Wherever a method is named below, the value is a machine-learned estimate of what it would give, not a calculation or measurement. Some random noise has been added.

According to ML-estimated r²SCAN, the energy of segregation (dopant at the optimal interface site minus dopant in the semiconductor) for the Ru/Ge (111) interface with a single tantalum interstitial (remark: an idealized interface) equals about -3.8 eV.
For a layer of Os (0001) on a substrate of Nb2O5 (111) with an amount of aluminum equivalent to 0.25 ML sandwiched between them (remark: not checked against measurements), the interfacial work of separation at the ML-estimated r²SCAN level of theory is 1.9 J/m^2.
Next is a single tellurium atom replacing Se and the vanadium adatom in adjacent positions in the monolayer MoSe2 lattice, where ML-estimated HSE06 puts the binding energy (separated minus paired, all defects neutral) at -0.12 eV.
The ML-estimated HSE06 number for the binding energy (positive means attraction) for neutral pair from neutral constituents of a vacancy of O next to Co on Si's site in HfSiO4 (I41/amd) is 4.7 eV.
Going by ML-estimated HSE06, the incremental interstitial binding energy for the complex formed when an interstitial niobium atom joins a single Zn4V defect in diamond-cubic Ge (Fd-3m) (remark: all defects neutral) should be 2.2 eV.
Modelling one nickel atom in an interstitial position held at a cluster of one N substituted next to a vacancy in α-Ge with ML-estimated HSE06, one finds that the interstitial binding energy (relative to the existing neutral cluster and a distant neutral interstitial, positive if bound) is 3.2 eV.
The entry for the oxygen interstitial located at the SiGe (110)/V3Si (A15) boundary (remark: an idealized interface) records the ML-estimated r²SCAN segregation energy (final minus initial energy as the dopant leaves the semiconductor interior for the best interface site) as -1.59 eV.
At the ML-estimated HSE06 level, the binding energy (positive if they attract) (between neutral defects) for the N_i–Ru_i center in zinc-blende ZnTe is about 3.36 eV.
The table lists the ML-estimated r²SCAN work of separation after relaxation for the Ta (110)/baddeleyite-structured HfO2 (001) interface after the addition of 8.8e14 atoms/cm² of chlorine (remark: not checked against measurements) as 0.0 J/m^2.
The ML-estimated HSE06 result for the pairing energy (neutral defects, positive means attraction) of N on S's site next to interstitial Cr in 2H-MoS2 (P63/mmc) is 2.60 eV.
Note that the ML-estimated r²SCAN separation energy per unit area (after relaxation, impurity kept on the side that minimizes the energy) for an interface holding an amount of silicon equivalent to 0.12 ML between Ir (111) and Ta2O5 (111) (remark: not checked against measurements) is 0.78 J/m^2.
